Surrogate-model predictions

- 4H-SiC, complex formed by H at an interstitial site and vanadium at an interstitial site: ML-predicted DFT-HSE06 complex binding energy (energy released on pairing) for H_i⁻ + vanadium_i²⁺ ⇌ (H_i-vanadium_i)⁺ 2.31 eV
- germanium, Bi_Ge substitutional defect with N on the Ge sublattice as its nearest neighbour: ML-predicted HSE06 stabilization energy of the pair in Bi_Ge(+1) + N_Ge(-1) → Bi_Ge–N_Ge(0) 1.32 eV
- monoclinic ZrO2, B_Zr-Sr_Zr pair: ML-estimated HSE06 binding energy of the 0 complex 1.81 eV
- bixbyite In2O3 [Ia-3], Cl at an interstitial site in the first coordination shell of the Mn-on-In substitution: estimated HSE06 energy gain upon Mn_In(0) + Cl_i(+1) → Mn_In–Cl_i(+1) 0.47 eV